Compound & Symmetry & Theory & Intrinsic resistivity at 300 K [μΩ·cm] \\
\hline
ZnPdAl & P3m1 & ML-r2SCAN & 8 \\
Li2Ni4As & P4/mmm & ML-r2SCAN & 18 \\
Na2ZnCoO6 & Pm-3m & ML-PBEsol & 38 \\
Zr2ScCd & P4mm, #99 & ML-r2SCAN & 47 \\
Sr2Au6Sn3 & R-3c, #167 & ML-r2SCAN & 92 \\
Ho3Ni6Al2 & Im-3m, #229 & ML-PBEsol + spin-orbit coupling & 80 \\
Ca3RhGa3 & Imm2, #44 & ML-r2SCAN & 49 \\
ThAl2B2C & I4/mmm, #139 & ML-PBEsol + spin-orbit coupling & 19 \\
Dy15Zr27Ti8Al6Mo2 & Immm, #71 & ML-r2SCAN & 212 \\
Sr2Zn3Ga7 & P2/m, #10 & ML-r2SCAN & 22 \\
Mg5ZrRh6 & Cmmm, #65 & ML-r2SCAN & 6 \\
La7Ni4Sn5Au2 & P2_1/m, #11 & ML-r2SCAN & 143 \\
Ca10AlGa7Pd2 & Cmcm & ML-r2SCAN & 63 \\
LaMgCo2 & Pmma, #51 & ML-PBEsol + spin-orbit coupling & 64 \\
HfIrAl5 & P4/mmm, #123 & ML-r2SCAN & 15 \\
CaGeSi & R-3m, #166 & ML-PBEsol + spin-orbit coupling & 39 \\
Ca2Ni9Au & Cmmm, #65 & ML-r2SCAN & 12 \\
Pt3CrO8 & P6_3mc, #186 & ML-PBEsol & 93 \\
MnPt8Cu2 & C2/m, #12 & ML-PBEsol + spin-orbit coupling & 46 \\
Ba4HfAl2Zn6Si3 & P4/mbm, #127 & ML-PBEsol & 69 \\
ScTi5N4 & Fddd, #70 & ML-r2SCAN & 47 \\
Sr2Sn3GeAu2 & Cmcm, #63 & ML-r2SCAN & 38 \\
Cr2AuN & P6_3/mmc, #194 & ML-r2SCAN & 39 \\
Yb2CuGe6 & C2/m, #12 & ML-PBEsol & 42 \\